Surrogate-model predictions for real and hypothetical materials (not calculations):

tetragonal ZnCN2 (space group No. 119), Al_Zn by ML-r2SCAN with HSE06 band edges (remark: further charges may be stable) -> transition level ε(0/+) measured from the VBM 3.24 eV
tetragonal GeTe2 (space group No. 122), N_Te by ML-HSE (remark: further charges may be stable) -> transition level ε(0/+) measured from the VBM 0.01 eV
orthorhombic ordered Cs0.5Li0.5NbO3 (space group No. 38), Li_Nb by ML-DD-RSH-CAM (remark: further charges may be stable) -> transition level ε(0/+) measured from the VBM 2.06 eV
C6H4INS2 (space group P212121), O on N's site by ML-HSE (remark: further charges may be stable) -> transition level ε(0/+) measured from the VBM 1.06 eV
tetragonal ordered Mg0.5Hg0.25Cd0.25S (space group No. 121), Ag_Cd by ML-HSE (remark: further charges may be stable) -> transition level ε(0/+) measured from the VBM 0.22 eV
monoclinic BaAl2O4 (space group No. 11), V_O by ML-DD-RSH-CAM (remark: further charges may be stable) -> transition level ε(0/+) measured from the VBM 5.45 eV
triclinic ScPSe3S (space group No. 2), Sb_Se by ML-r2SCAN+rVV10 with HSE06 band edges (remark: further charges may be stable) -> transition level ε(0/+) measured from the VBM 0.91 eV
cubic ordered In0.75Al0.25As (space group No. 215), As_i by ML-HSE (remark: further charges may be stable) -> transition level ε(0/+) measured from the VBM 0.83 eV